Estimates, from a fitted model

Table. ML-estimated heat conductivity [W/(m K)].
La1.71Y0.29O3 is 3.06
Ba3Sn2Cl2O14 is 2.09
B0.08Ga0.92HO2 is 3.67
Te0.94NbSe1.06 is 4.07
AlN0.95O0.05 is 58
Lu2NbInO7 is 1.22
RbAlC4O8 is 2.42
NdTiClO3 (space group C2/m) is 2.34
CsMn2Se3 is 1.24
Ba3Sb3Ga is 0.86
SbS is 1.44
Al4BeZn3Te10 is 2.85
MnAsSe3 is 3.41
Ni2As is 13.7
Cu3NbS3.3Se0.7 (space group P-43m) is 3.01
CuMnBi is 2.68
CuCr0.78Sn1.22S4 is 1.23
Ga12CaO19 is 5.1
Hf3Ni3Bi4 is 2.33
Al2SnS is 6.6
Mg0.97Cd0.03O is 19.4
Eu3Sn2P4 (space group P2_1/c) is 1.68
CsY(WO4)2 (space group C2/c) is 2.63
Sr4Al6O12Te0.8S0.2 is 2.85